Estimates for ideal, clean interfaces

Compound  Theory  Remark  Work of separation [J/m²]
Au(001) bonded to MgB-terminated MgB2(10−14)  ML-r²SCAN+rVV10  this method has passed no lab check, and failed one on pairs that react  2.65
TiW(110) [bcc (110)]/Ti8C5(01-12) stack  ML-r²SCAN+rVV10  -  3.88
YZn(111)/Ru(10-10) stack  ML-r²SCAN+rVV10  -  3.81
BeSe(110)/LuNiSb(110) stack  ML-r²SCAN+rVV10  -  0.81